Estimates for ideal, clean interfaces

ML-r2SCAN+rVV10 run on cubic InP(100)/monoclinic Gd3BiO3(100) finished: ideal work of separation (W_sep) = 1.06 J m-2
ML-r2SCAN+rVV10 run on hexagonal Nb3S4(10-10)/cubic ZnCr2O4(110) (remark: this method failed a lab check: work of separation) finished: ideal work of separation (W_sep) = 1.84 J m-2
ML-r2SCAN+rVV10 run on W(100) [Im-3m]/hexagonal TiSe(10-10) finished: ideal work of separation (W_sep) = 3.15 J m-2
ML-r2SCAN+rVV10 run on orthorhombic CaTi2O4(001)/cubic Pb(111) finished: ideal work of separation (W_sep) = 1.06 J m-2
ML-r2SCAN+rVV10 run on Fm-3m HfC(100) on P42/nmc HfO2(001) (remark: this method failed a lab check: work of separation) finished: ideal work of separation (W_sep) = 1.86 J m-2
ML-r2SCAN+rVV10 run on tetragonal AlInAs2(112) [zincblende (110)]/orthorhombic Sb2Se3(100) finished: ideal work of separation (W_sep) = 0.39 J m-2
ML-r2SCAN+rVV10 run on hexagonal VP(10-10)/cubic NdMg2(111) finished: ideal work of separation (W_sep) = 2.43 J m-2
ML-r2SCAN+rVV10 run on Fd-3m LaMg2(110) on C2/m BaBiO3(111) (remark: this method failed a lab check: work of separation) finished: ideal work of separation (W_sep) = 3.82 J m-2
ML-r2SCAN+rVV10 run on P-6m2 WC(11-20) on P63/mmc AuSn(0001) finished: ideal work of separation (W_sep) = 2.79 J m-2
ML-r2SCAN+rVV10 run on cubic Li3Sb(100)/orthorhombic BeAl2O4(010) finished: ideal work of separation (W_sep) = 1.67 J m-2
ML-r2SCAN+rVV10 run on tetragonal CuAu(001)/cubic HoS(100) finished: ideal work of separation (W_sep) = 2.07 J m-2
ML-r2SCAN+rVV10 run on orthorhombic CaSnO3(001)/cubic SrF2(110) finished: ideal work of separation (W_sep) = 1.04 J m-2
ML-r2SCAN+rVV10 run on tetragonal WSi2(101)/tetragonal MoSi2(101) finished: ideal work of separation (W_sep) = 5.45 J m-2
ML-r2SCAN+rVV10 run on tetragonal V3B2(201)/hexagonal PtSn(10-10) finished: ideal work of separation (W_sep) = 2.89 J m-2
ML-r2SCAN+rVV10 run on cubic Cu3NbSe4(110)/orthorhombic BiInO3(100) finished: ideal work of separation (W_sep) = 0.86 J m-2
ML-r2SCAN+rVV10 run on cubic InSb(110)/orthorhombic GeSe(001) finished: ideal work of separation (W_sep) = 0.32 J m-2
ML-r2SCAN+rVV10 run on P21/c MoO2(010) on Pm-3m NbIr3(111) finished: ideal work of separation (W_sep) = 2.78 J m-2
ML-r2SCAN+rVV10 run on Fm-3m HfN(100) on P63/mmc La(0001) finished: ideal work of separation (W_sep) = 2.06 J m-2
ML-r2SCAN+rVV10 run on cubic Mo(100)/rhombohedral RbLaS2(0001) (remark: this method failed a lab check: work of separation) finished: ideal work of separation (W_sep) = 0.22 J m-2
ML-r2SCAN+rVV10 run on hexagonal VB2(10-11)/orthorhombic MoO3(100) (remark: this method failed a lab check: work of separation) finished: ideal work of separation (W_sep) = 1.13 J m-2
ML-r2SCAN+rVV10 run on I4/mmm ZrH2(101) on Fm-3m RbBr(100) (remark: this method failed a lab check: work of separation) finished: ideal work of separation (W_sep) = 0.27 J m-2
ML-r2SCAN+rVV10 run on orthorhombic SrN6(001)/tetragonal SrHBr(001) finished: ideal work of separation (W_sep) = 0.32 J m-2
ML-r2SCAN+rVV10 run on cubic NbRh3(110)/rhombohedral PrAlO3(10-14) (remark: this method failed a lab check: work of separation) finished: ideal work of separation (W_sep) = 2.05 J m-2
ML-r2SCAN+rVV10 run on monoclinic Ta2Te3(20-1)/cubic Mo(110) finished: ideal work of separation (W_sep) = 1.65 J m-2
ML-r2SCAN+rVV10 run on cubic LaPt2(100)/cubic CaSe(100) (remark: this method failed a lab check: work of separation) finished: ideal work of separation (W_sep) = 0.96 J m-2
ML-r2SCAN+rVV10 run on cubic VH2(111)/tetragonal Hf2Si(101) finished: ideal work of separation (W_sep) = 2.79 J m-2
ML-r2SCAN+rVV10 run on orthorhombic BaPd(010)/tetragonal Co2B(101) finished: ideal work of separation (W_sep) = 1.97 J m-2
ML-r2SCAN+rVV10 run on trigonal Nd2O2Se(0001)/hexagonal Sc2O2S(0001) finished: ideal work of separation (W_sep) = 1.18 J m-2
ML-r2SCAN+rVV10 run on cubic TiN(100)/tetragonal PbClF(001) (remark: this method failed a lab check: work of separation) finished: ideal work of separation (W_sep) = 0.64 J m-2
ML-r2SCAN+rVV10 run on P63/m Nb3Se4(11-20) on Cmcm KCuO2(010) (remark: this method failed a lab check: work of separation) finished: ideal work of separation (W_sep) = 0.25 J m-2
ML-r2SCAN+rVV10 run on hexagonal Ti(0001)/orthorhombic ZrGe2(001) finished: ideal work of separation (W_sep) = 3.68 J m-2
ML-r2SCAN+rVV10 run on hexagonal Cr2AlC(10-10)/hexagonal PtSb(10-10) finished: ideal work of separation (W_sep) = 1.46 J m-2